# Approximate values from a learned model for real and hypothetical materials

1. KYHgSe3 in Cmcm: ML-DFT-HSE06 electronic zero-frequency reflectivity R(0) 0.169
2. Ba2BiIrO6 in P21: ML-PBEsol+U electronic zero-frequency reflectivity R(0) 0.292
3. monoclinic BaHf3O8 in Cm, No. 8: ML-PBEsol+U electronic zero-frequency reflectivity R(0) 0.119
4. cubic Sr4In30Se21S12 in Pm-3m, No. 221: ML-r2SCAN and r2SCAN+rVV10 electronic zero-frequency reflectivity R(0) 0.245
5. orthorhombic BiMg2PO6 in Cmcm, No. 63: ML-DFT-HSE06 electronic zero-frequency reflectivity R(0) 0.083
6. monoclinic AsBO3 in Cc, No. 9: ML-r2SCAN and r2SCAN+rVV10 electronic zero-frequency reflectivity R(0) 0.073
7. cubic strontium yttrate in Fd-3m, No. 227: ML-DFT-HSE06 electronic zero-frequency reflectivity R(0) 0.086
8. monoclinic Li5TaO5 in C2/c, No. 15: ML-DFT-HSE06 electronic zero-frequency reflectivity R(0) 0.073
9. cubic AgIn5Se8 in F-43m, No. 216: ML-DFT-HSE06 electronic zero-frequency reflectivity R(0) 0.237
10. trigonal Ca2SnON2 in P-3m1, No. 164: ML-DFT-r2SCAN electronic zero-frequency reflectivity R(0) 0.160
11. trigonal Ba3Se2S in P-3m1, No. 164: ML-r2SCAN and r2SCAN+rVV10 electronic zero-frequency reflectivity R(0) 0.135
12. rhombohedral La6PaTl2In3S16 in R3m, No. 160: ML-r2SCAN and r2SCAN+rVV10 electronic zero-frequency reflectivity R(0) 0.188
13. cubic Tl2ReCl6 in Fm-3m, No. 225: ML-DFT-HSE06 electronic zero-frequency reflectivity R(0) 0.107
14. CdO10N2H8I2 in Cmmm: ML-DFT-HSE06 electronic zero-frequency reflectivity R(0) 0.0623
15. Sr2Zn(AsO4)2 in C2/m: ML-DFT-HSE06 electronic zero-frequency reflectivity R(0) 0.0674
16. rhombohedral Sr2CuO2Cl in R-3m, No. 166: ML-DFT-r2SCAN electronic zero-frequency reflectivity R(0) 0.091